ML-r²SCAN gives Zr3RuCu [Cmcm, no. 63] a ΔE_f of -0.31 eV per atom.
ML-r²SCAN gives Y0.53Si0.47O1.283N0.301 glass (remark: a learned potential made the glass) a predicted energy gap including band tails of 3.70 eV.
ML-r2SCAN+rVV10 predicts that Mo(110) on Li-ended LiAlO2(101) (γ-LiAlO2 structure) (remark: this method failed a lab check) has an interface separation energy of 1.05 J/m².
an ML model of a dielectric-dependent hybrid + SOC predicts that KNbO3/PbSnO3 on LSAT(001) (remark: this method failed a lab check) has an E_c(PbSnO3) - E_c(KNbO3) of 0.84 eV.